## Ba2La2Mn6Si3O17 in Cc
ML-HSE06 results
estimated VBM–CBM gap: 3.74 eV

## Ba0.5Pb0.5Sn0.5Ti0.5O3/SrTiO3 heterojunction on a (001) Sr0.5Pb0.5Hf0.25Sn0.75O3 substrate
an ML model of a dielectric-dependent hybrid + SOC results
remark: this method failed a lab check
conduction-band offset (SrTiO3 minus Ba0.5Pb0.5Sn0.5Ti0.5O3): -0.75 eV

## LaSeI(10-11) surface in R-3m
ML-r2SCAN results
ionization potential: 6.25 eV

## Al3In2Cu6RhO12 in P3m1
ML-r2SCAN results
average lattice thermal conductivity κ_L at 300 K without isotope scattering (Boltzmann transport equation, r2SCAN): 17.7 W m-1 K-1

## GeGa in Cmcm, (111) surface
ML-r2SCAN results
surface formation energy: 0.61 J m-2

## Na7HfCu7Mo6As7S29 in P21
ML-r2SCAN results
conduction-band effective mass: 7.2 m_0

## Ag2Sr3(O2)4 in C2/m
ML-HSE06 results
estimated VBM–CBM gap: 1.97 eV

## a-SiAsSbTe (atomic ratio Si:As:Sb:Te = 9:4:11:76)
ML-r2SCAN+D3 results
remark: a learned potential made the glass
estimated energy gap excluding band tails: 0.98 eV

## KCaLaF6 in Cmcm
ML-r2SCAN results
conduction-band effective mass: 17.6 m_0

## TiO2 in P2_1/c, samarium substitutional on titanium (SmTi), defect formation energy minimized over growth conditions
ML-r2SCAN with HSE06 band edges results
remark: further charges may be stable
formation energy (E_F = E_g/2): 2.52 eV

## CaP2S6 in C2/c, tin substitutional on phosphorus (SnP)
ML-r2SCAN+rVV10 with HSE06 band edges results
remark: further charges may be stable
trap level E_t − E_v (0/-): 1.10 eV

## TiCo2Cd3 in Fd-3m
ML-r2SCAN results
B_0: 97 GPa

## hexagonal MoSe2 (0001) grown on monoclinic Bi2In4S9 (100)
ML-r2SCAN+rVV10 with HSE06 band edges results
valence-band offset (MoSe2 minus Bi2In4S9): 1.65 eV

## CaMgIrIn in F-43m
ML-HSE06 results
estimated VBM–CBM gap: 0.00 eV

## Au2RhAs in Pm
ML-r2SCAN results
estimated VBM–CBM gap: 0.00 eV

## film of VRh on Si (001)
ML-r2SCAN with HSE06 band edges results
remark: this method failed a lab check
Φ_Bn: 0.55 eV

## a-InSnSbTe (atomic ratio In:Sn:Sb:Te = 35:12:8:45)
ML-r2SCAN+rVV10 results
remark: a learned potential made the glass
elastic modulus: 29.6 GPa

## Ca3Al6Mo14O34 in C2/m, neutral vacant oxygen site (VO), oxygen chemical potential at its upper limit
ML-r2SCAN results
formation enthalpy: 4.87 eV

## ferroelectric orthorhombic HfO2 (100) covered by orthorhombic V2MoO8 (010)
ML-r2SCAN+rVV10 results
remark: this method failed a lab check
work of separation per unit area: 1.82 J m-2

## film of BeCu on InGaP2 (001)
ML-r2SCAN with HSE06 band edges results
remark: this method failed a lab check
Φ_Bn: 0.82 eV

## Ce (111)/PbF2 (111) (fluorite structure)
ML-r2SCAN+rVV10 with HSE06 band edges results
Φ_Bn: 1.65 eV

## K3Tl3SrI8 in P3m1
ML-r2SCAN+rVV10 results
conduction-band effective mass: 0.66 m_0

## NaCdVO4 in Pnma
ML-r2SCAN results
hole effective mass: 2.69 m_0

## KBa4Ca3Sb3Te3 in R3, (10-10) surface
ML-r2SCAN+rVV10 results
surface formation energy: 0.64 J m-2